Formula & Space group & System & Method & Remark & Result \\
\hline
CaGa4Ta2O12 & I4/m & - & ML-r2SCAN meta-GGA & - & vibrational contribution to the free energy at 200 K 60.2 meV per atom \\
Ba2InFe2Cu & P-6 & - & ML-r2SCAN meta-GGA & - & K 33 GPa \\
Cu2HgGeS4 & Pmn2_1 & Va(Cu), in the growth that favours it most & ML-r2SCAN with HSE06 band edges & further charges may be stable & E_f(q = -1, EF = E_VBM) 0.85 eV \\
(NH4)2VSF4 & Pna2_1 & - & ML-r2SCAN+U+rVV10 & - & saturation magnetization 0.104 T \\
Ti2GeO6 & Ibam & - & ML-r2SCAN shifted to the HSE06 gap & - & c-axis refractive index at 589 nm 1.78 \\
Pd6Se5Te & Immm & - & ML-r2SCAN meta-GGA & - & Im ε_inter at ħω = 0.5 eV 60 \\
Cr3Ga7CuNi8 (11-20) & P3m1 & - & ML-r2SCAN meta-GGA & - & scalar surface stress ½ Tr f (positive if tensile) 2.49 N/m \\
KNaScBr5 & C2/c & - & ML-r2SCAN + SOC & - & valence-band linear Rashba/Dresselhaus spin-splitting coefficient 0.0000 eV Å \\